Neural-network predictions (not first-principles results)

GeAsOF5 (P1, triclinic) was studied in ML-HSE, where its estimated Eg equals 6.21 eV.
a-B-Fe-Mo-C (34 at.% Fe, 12 at.% Mo and 8 at.% C, balance B) was studied in ML-r²SCAN (remark: a learned potential made the glass), where its formation energy per atom (E_form) equals 0.06 eV per atom.
Within ML-r²SCAN, the KNa3Nb4Si8O28(001) surface (P1, triclinic) is found to have a specific surface energy of 0.68 J/m2.
Within ML-r²SCAN+rVV10, Ge2Te (Pmmn, orthorhombic) is found to have a formation enthalpy of 0.06 eV per atom.
Fe64CoAl63 (Pm-3m, cubic) was studied in ML-r²SCAN, where its estimated Eg equals 0.00 eV.
Within ML-r²SCAN+U, PbNi37O38 (R-3, rhombohedral) is found to have an effective mass (holes) of 3.9 m_e.
Zn2SiS4 (R-3, rhombohedral) was studied in ML-r²SCAN, quasi-harmonic to first order, where its r2SCAN-calculated average linear thermal expansivity at T = 300 K equals 7.4 ppm/°C.
a-AlPON (27 at.% Al, 16.6 at.% P, 5.1 at.% O and 51.3 at.% N) was studied in ML-r²SCAN (remark: a learned potential made the glass), where its ε(0) equals 9.9.
Within ML-r²SCAN, rhodium germanide in contact with zinc selenide (110) is found to have an interfacial energy of 1.31 J/m2.
cubic lithium selenide (110) deposited on B3 beryllium telluride (110) was studied in ML-r²SCAN+rVV10 (remark: this method failed a lab check), where its work of interfacial separation equals 1.05 J/m2.
Within ML-HSE, the I vacancy in AcI3 (actinium triiodide) (P63/m, hexagonal) (remark: further charges may be stable) is found to have a (+1/0) defect level above the top of the valence band of 3.00 eV.
a-Se-Te-Sb-S (39 at.% Te, 13 at.% Sb and 8 at.% S, balance Se) was studied in an ML model of a learned potential, where its mass density equals 5.09 g/cc.
the Zn2BPbO4(130) surface (C2/c, monoclinic) was studied in ML-r²SCAN, where its specific surface energy equals 0.41 J/m2.
Within ML-r²SCAN+rVV10, amorphous Sn-doped SiO2 (22 cation % Sn) (remark: a learned potential made the glass) is found to have a mass density of 3.02 g/cc.
Within ML-r²SCAN, CdPt/a-ZrO2 (remark: a learned potential made the glass) is found to have a work of separation W_sep without relaxation of 1.10 J/m2.
1L WSi2N4 on a gold (111) electrode was studied in ML-r²SCAN+rVV10 with HSE06 band edges (remark: this method failed a lab check), where its barrier height ΦBn equals 1.56 eV.